Neural-network predictions (not calculations).

With ML-r²SCAN, we obtain for Li$_2$MgZrO$_4$ (space group I$\bar{4}$m2) an enthalpy of formation of -2.95 eV atom⁻¹.
With ML-HSE06, we obtain for YBiTiO$_5$ (space group Pbca) a predicted band-gap energy of 4.12 eV.
With ML-r²SCAN, we obtain for amorphous SiO$_2$/HfO$_2$ with a mixed-oxide dipole layer (50% Dy, 50% V) (remark: a learned potential made the glass; this method failed a lab check; the HfO2 is largely crystalline) a threshold voltage shift ΔV$_{th}$ of -0.222 V.
With ML-r²SCAN, we obtain for AgYF$_4$ (space group P4/mmm) a low-frequency dielectric constant of 8.6.
With ML-r²SCAN, we obtain for a Sn$_3$Ga/a-Al$_2$O$_3$ gate stack (remark: a learned potential made the glass; this method failed a lab check) a gate electrode EWF of 4.22 eV.
With ML-r²SCAN+rVV10, we obtain for a Mo (110) coating on Ti-ended Ti$_2$AlC (0001) (remark: this method failed a lab check) a work of interfacial separation per unit area of 5.19 J m-2.
Calculations on the (20-1) surface of Yb2MgRhO6 (space group P21/c) with ML-r²SCAN yield a specific surface energy of 1.61 J m-2.
Calculations on Er on Pd's site in PdGeO4 (space group C2/m) with ML-r²SCAN+rVV10 with HSE06 band edges (remark: further charges may be stable; 4f levels left out) yield a (0/+1) defect level above the top of the valence band of 0.72 eV.
With ML-r²SCAN+rVV10, we obtain for monolayer GeS on TiN(110) a rigid work of separation of 3.38 J m-2.
With ML-r²SCAN, we obtain for neutral V$_{\mathrm{N}}$ in Tl$_2$AlN$_3$ (space group Cmc2$_1$) (under nitrogen-rich conditions) a defect formation energy of 0.10 eV.
Calculations on BaLa$_3$Zn$_2$SbO$_{10}$ (space group P$\bar{1}$) with ML-r²SCAN yield a rigidity modulus of 55 GPa.
Calculations on AgMnGa$_2$Te$_4$ (space group Immm) with ML-r²SCAN+rVV10 yield an unscreened plasma frequency of 2.70 eV.
With ML-G0W0 with spin-orbit coupling, we obtain for BaZn$_7$O$_8$ (space group Cm) a predicted band-gap energy of 2.96 eV.
With ML-r²SCAN with HSE06 band edges, we obtain for P$_{\mathrm{O}}$ in Na$_2$HgO$_2$ (space group I4/mmm) (growth conditions giving the lowest defect formation energy) (remark: further charges may be stable) a defect formation energy E^f for a mid-gap Fermi level of 6.71 eV.
With ML-r²SCAN+rVV10, we obtain for a Pt (111) coating on OsB$_2$ (110) (remark: this method failed a lab check) a work of interfacial separation per unit area of 4.14 J m-2.
With ML-r²SCAN with HSE06 band edges, we obtain for Mg$_{\mathrm{Gd}}$ in GdTeO$_4$F (space group C2/m) (remark: further charges may be stable) a (-1/0) defect level above the top of the valence band of 1.91 eV.